Machine-learning estimates, not calculations

compound; symmetry; case; functional; remark; result
diamond (C); -; substitutional P complexed with substitutional Au; surrogate HSE06; shallow levels aren't counted; acceptor ionization energy (0/-1) 2.94 eV
zinc-blende InP; F-43m, no. 216; Hf-on-In substitution complexed with a Hf-on-In substitution; ML-estimated HSE06; -; Eb (isolated defects minus complex) for Hf_In⁺¹ + Hf_In⁺¹ → (Hf_In–Hf_In)⁺² -0.29 eV
alpha-quartz SiO2; P3221; Sc on Si's site next to interstitial vanadium (V, which isn't a vacancy); ML-HSE06; -; Eb (isolated defects minus complex) for Sc_Si⁻¹ + vanadium_i⁻¹ → (Sc_Si–vanadium_i)⁻² -0.13 eV
h-BN; P63/mmc, no. 194; Sc-on-B substitution complexed with antisite N on the B sublattice; surrogate HSE06; -; Eb (isolated defects minus complex) for N_B⁺¹ + Sc_B⁰ → (N_B–Sc_B)⁺¹ 1.08 eV
2H-WSe2; -; H interstitial complexed with an As-on-W substitution; ML-predicted HSE06; -; Eb (isolated defects minus complex) for EF at the VBM 0.43 eV
rutile TiO2; -; O self-interstitial complexed with a Zr-on-Ti substitution; estimated HSE06; -; Eb (isolated defects minus complex) for neutral pair from neutral constituents 0.04 eV
tetragonal HfSiO4; I41/amd, no. 141; Mn interstitial complexed with a Na-on-Hf substitution; ML-estimated HSE06; -; Eb (isolated defects minus complex) for Na_Hf⁻¹ + Mn_i⁺² → (Na_Hf–Mn_i)⁺¹ 3.85 eV
monoclinic HfO2; -; Pd_i diffusion, net charge 0; ML-HSE06; -; migration barrier 2.33 eV
baddeleyite (ZrO2); -; S-on-O substitution complexed with a C-on-O substitution; surrogate HSE06; -; Eb (isolated defects minus complex) for C_O⁺⁴ + S_O⁰ → (C_O–S_O)⁺⁴ 1.13 eV
sinoite (Si2N2O); -; Cu interstitial complexed with a Cl-on-N substitution; ML-estimated HSE06; shallow levels aren't counted; (+3/+1) CTL above the VBM 2.47 eV
β-Si3N4; P63/m, no. 176; Sn-on-Si substitution complexed with a Mg-on-Si substitution; ML-predicted HSE06; -; Eb (isolated defects minus complex) for Mg_Si⁻¹ + Sn_Si⁰ → (Mg_Si–Sn_Si)⁻¹ 0.04 eV
zinc-blende SiC; -; S-on-Si substitution complexed with an Ag-on-Si substitution; estimated HSE06; -; Eb (isolated defects minus complex) for neutral pair from neutral constituents 3.63 eV
β-Ga2O3; C2/m, no. 12; Ga self-interstitial complexed with a Ga self-interstitial; estimated HSE06; -; Eb (isolated defects minus complex) for Fermi level at the host's own trapped hole's level -2.08 eV
rhombohedral TaLiO3; -; Na_i diffusion, singly positive; estimated HSE06; -; migration barrier 1.54 eV
ordered zinc-blende Si0.5Ge0.5; -; Cu_i diffusion, singly negative; ML-estimated r2SCAN; -; migration barrier 0.61 eV
α-quartz GeO2; -; C_i diffusion, net charge +4; surrogate HSE06; -; migration barrier 1.35 eV
cuprite Cu2O; -; Br_i diffusion, triply positive; estimated r2SCAN; -; migration barrier 0.8 eV
bixbyite In2O3; -; W_i diffusion, triply positive; ML-r2SCAN; -; migration barrier 1.67 eV
2H-AlN; -; Sc-on-Al substitution complexed with a Cl-on-N substitution; ML-HSE06; -; Eb (isolated defects minus complex) for Cl_N⁰ + Sc_Al⁰ → (Cl_N–Sc_Al)⁰ 0.51 eV
2H-WS2; P63/mmc, no. 194; Na interstitial complexed with a Ge-on-W substitution; surrogate HSE06; -; Eb (isolated defects minus complex) for EF at the VBM 0.32 eV
monoclinic ordered Hf0.5Zr0.5O2; Pc, no. 7; Mn-on-Hf substitution complexed with a Ga-on-Hf substitution, ordered alloy; ML-HSE06; -; Eb (isolated defects minus complex) for Ga_Hf⁻¹ + Mn_Hf⁰ → (Ga_Hf–Mn_Hf)⁻¹ 0.15 eV
periclase (MgO); -; O vacancy complexed with an As-on-Mg substitution; ML-estimated HSE06; shallow levels aren't counted; (+5/+4) CTL above the VBM 1.14 eV
diamond cubic Si; Fd-3m, no. 227; Si self-interstitial complexed with substitutional Na; estimated HSE06; shallow levels aren't counted; (+1/0) CTL above the VBM 1.02 eV
rhombohedral AlLaO3; R-3c, no. 167; O vacancy complexed with a Ti-on-La substitution; estimated HSE06; -; Eb (isolated defects minus complex) for neutral pair from neutral constituents 0.23 eV